Estimates for ideal, clean interfaces

{"compound": "δ-NbN (100)/ScGe (010) interface", "method": "estimated r²SCAN+rVV10", "W_sep [J/m²]": 1.7}
{"compound": "K2S (111)/Ge2ON2 (010) interface", "method": "estimated r²SCAN+rVV10", "W_sep [J/m²]": 1.1}
{"compound": "Pnnm PtGe2(110) on Im-3m Nb(100)", "method": "estimated r²SCAN+rVV10", "W_sep [J/m²]": 3.8}
{"compound": "RuAl (100)/YRh2 (100) interface", "method": "estimated r²SCAN+rVV10", "W_sep [J/m²]": 4}
{"compound": "Mo3Te4 (11-20)/ZrC (100) interface", "method": "estimated r²SCAN+rVV10", "W_sep [J/m²]": 0.8}
{"compound": "Cmcm SrSn(111) on Ccce AuSn4(010)", "method": "estimated r²SCAN+rVV10", "W_sep [J/m²]": 1}
{"compound": "Rh (110)/MgAl2O4 (110) interface", "method": "estimated r²SCAN+rVV10", "remark": "this method failed a lab check: work of separation", "W_sep [J/m²]": 1.4}
{"compound": "AuSn4 (001)/Tl (10-10) interface", "method": "estimated r²SCAN+rVV10", "W_sep [J/m²]": 1.1}
{"compound": "P63/mmc Ru(10-11) on P6/mmm AlB2(10-11)", "method": "estimated r²SCAN+rVV10", "W_sep [J/m²]": 4.2}
{"compound": "RuO2 (100)/Zn2SnO4 (010) [spinel (110)] interface", "method": "estimated r²SCAN+rVV10", "remark": "this method failed a lab check: work of separation", "W_sep [J/m²]": 2.6}
{"compound": "Nb2O5 (111) (B-type pentoxide structure)/Li (110) interface", "method": "estimated r²SCAN+rVV10", "remark": "this method failed a lab check: a work of adhesion's change between two substrates", "W_sep [J/m²]": 2.2}
{"compound": "LaGa2 (0001)/VB2 (10-11) interface", "method": "estimated r²SCAN+rVV10", "W_sep [J/m²]": 2.5}
{"compound": "Nb3Au (100)/CrB (010) interface", "method": "estimated r²SCAN+rVV10", "W_sep [J/m²]": 4.7}
{"compound": "Ce(111) on YOF(0001) (rhombohedral oxyfluoride structure)", "method": "estimated r²SCAN+rVV10", "remark": "this method failed a lab check: a work of adhesion's change between two substrates", "W_sep [J/m²]": 0.8}
{"compound": "R-3m KHoS2(0001) on P-3m1 CaMg2Sb2(0001)", "method": "estimated r²SCAN+rVV10", "W_sep [J/m²]": 0.6}
{"compound": "LiTl (110)/WN (10-10) interface", "method": "estimated r²SCAN+rVV10", "W_sep [J/m²]": 1.3}